Formula, Space group, Case, Functional, Remark, ε(+/0) − E_v [eV]
calcium oxide, Fm3̄m, O-site Cl, ML-r2SCAN with HSE06 band edges, further charges may be stable, 5.33
CuRhO₂, R3̄m, interstitial H, ML-r2SCAN with HSE06 band edges, further charges may be stable, 0.87
Mg₂Al₃VC₅N, Iba2, C vacancy, ML-r2SCAN with HSE06 band edges, further charges may be stable, 0.73
Ba5Ta4O15, P-3m1, N on O's site, ML-DFT-HSE06, further charges may be stable, 1.23
Lu3TaO7, C2221, W on Ta's site, ML-DFT-HSE06, further charges may be stable, 3.12
BaMoO4, I41/a, Ti on Mo's site, ML-DD-RSH-CAM, further charges may be stable, 3.18
RbLi(NO₃)₂, R3m, Rb vacancy, ML-DFT-HSE06, further charges may be stable, 0.30
alpha-La₂W₂O₉, -, O-site Cl, ML-DFT-HSE06, further charges may be stable, 3.66
CdSbS2Cl, Pnma, In on Cd's site, ML-r2SCAN with HSE06 band edges, further charges may be stable, 2.03
ScSiSe₃, R3̄, Se-site As, ML-r2SCAN+rVV10 with HSE06 band edges, further charges may be stable, 0.63
aluminum molybdate, Pbcn, interstitial H, ML-r2SCAN with HSE06 band edges, further charges may be stable, 3.77
Bi₂AsS₂, C2/m, S-site Cl, ML-r2SCAN+rVV10 with HSE06 band edges, further charges may be stable, 0.62
Cu₂SiS₃, Cc, Si-site Nb, ML-DD-RSH-CAM, further charges may be stable, 0.71
indium borate, R3̄c, B-site Si, ML-DFT-HSE06, further charges may be stable, 4.46
cubic Mg₃B₇O₁₃Br, -, B-site Si, ML-DFT-HSE06, further charges may be stable, 6.23
Ca₂ZrO₄, Pbam, Zr-site Hf, ML-DFT-HSE06, further charges may be stable, 0.66